Output of a DFT surrogate for materials that may not exist

Formula  Space group  System  Functional  Remark  Result
WB/diamond(001) interface  -  -  ML-r2SCAN with HSE06 band edges  this method failed a lab check  barrier height ΦBn 4.55 eV
monolayer h-BN on Mo(110)  -  -  ML-r2SCAN+rVV10 with HSE06 band edges  this method failed a lab check  barrier height ΦBn 2.07 eV
Y4FeRh5  P4/mmm, #123  -  ML-r2SCAN  -  compression modulus 128 GPa
(10-1)-oriented Ta4Nb6Ni5N20 surface  C2/m, #12  -  ML-r2SCAN  -  surface energy 1.28 J m⁻²
non-crystalline tantalum titanium hafnium oxide (Ti/(Ta+Ti+Hf) = 0.17, Hf/(Ta+Ti+Hf) = 0.13)  -  -  ML-r2SCAN  a learned potential made the glass  total dielectric constant (electronic + ionic) 19.9
Tl3AgTe2  P21/c, #14  -  ML-r2SCAN+rVV10  -  me* 0.275 mₑ
C4H7Se5O  P-1, #2  -  ML-r2SCAN+rVV10  -  hole mass 2.63 mₑ
non-crystalline silicon zirconium phosphorus oxide (Zr/(Si+Zr+P) = 0.29, P/(Si+Zr+P) = 0.22)  -  -  ML-r2SCAN+rVV10  a learned potential made the glass  material density 3.05 g/cm3
Ir  P63/mmc  dilute Si solute  ML-r2SCAN  -  solution enthalpy referenced to the pure solute element -0.49 eV
Ca4Sc6Ag3Sn2Bi14  Amm2, #38  -  ML-r2SCAN+rVV10  -  shear modulus 24.6 GPa
CuPt6Au  P4/mmm, #123  -  ML-r2SCAN  -  compression modulus 243 GPa
Ca2HfTiP4  R-3m, #166  -  ML-r2SCAN  -  predicted energy gap 0.00 eV
cubic CdS(100)/ZnO(10-10)  -  -  ML-r2SCAN+rVV10 with HSE06 band edges  -  valence-band offset (CdS minus ZnO) 0.45 eV
Mg2GeO4  P21/c, #14  -  ML-r2SCAN  -  direction-averaged phonon thermal conductivity of the isotopically pure crystal at 300 K from the Boltzmann transport equation with r2SCAN 6.3 W/m-K
CoAl on β-Ga2O3(100)  -  -  ML-r2SCAN with HSE06 band edges  this method failed a lab check  barrier height ΦBn 0.02 eV
SrSc2O4  Pna21  (210) surface  ML-r2SCAN  -  surface energy 1.19 J m⁻²